| crystal | symmetry | case | theory | result |
|---|---|---|---|---|
| TiCoSi<sub>4</sub>Ni<sub>2</sub> | P6<sub>3</sub>/mmc | - | ML-DFT (r2SCAN) | optical reflectivity R at 650 nm 49 % |
| Cd<sub>2</sub>VBO<sub>6</sub> | P2<sub>1</sub>/c | - | ML-r2SCAN+U | stiffness coefficient c<sub>33</sub> 181 GPa |
| Lu<sub>3</sub>In<sub>5</sub>Sn<sub>3</sub>Pt<sub>4</sub>Rh<sub>6</sub> | Cmmm | - | ML-DFT (r2SCAN) | D(E<sub>F</sub>) 0.35 per eV per atom |
| CdGa<sub>2</sub>SeS<sub>3</sub> | P1 | - | ML-r2SCAN and HSE06 | highest piezoelectric harvester figure of merit 0.8 GPa |
| (101)-oriented RuAl<sub>2</sub> surface | Pnnm | - | ML-DFT (r2SCAN) | direction-averaged surface stress (tensile positive) 1.5 N/m |
| SrCu<sub>2</sub>(SO<sub>3</sub>)<sub>2</sub>Cl<sub>2</sub> | P-1 | - | ML-DFT (r2SCAN) | Debye sound velocity v<sub>D</sub> 2.6 km/s |
| LaRhGa11 | C2/m | - | ML-DFT (r2SCAN) | maximum plasma frequency 5.8 eV |
| La3Rh7Co2 | R-3m | - | ML-DFT (r2SCAN) | D(E<sub>F</sub>) 0.8 per eV per atom |
| AlAsSe<sub>3</sub>S | P1 | - | ML-r2SCAN+rVV10 and r2SCAN | effective e<sub>33</sub> along the optimum direction 0.2 C m⁻² |
| MgRhGe | P4/nmm | - | ML-DFT (r2SCAN) | E<sub>form</sub> (SOC) -0.6 eV per atom |
| Ba4MgSbO8 | Cmmm | neutral O vacancy | ML-DFT (r2SCAN) | net moment change per monovacancy (ΔM<sub>vac</sub>) -0.16 μ_B |
| SrAgRuF8 | R-3 | - | ML-DFT (r2SCAN) | VB1–VB2 splitting in the spin channel of the VBM 0.02 eV |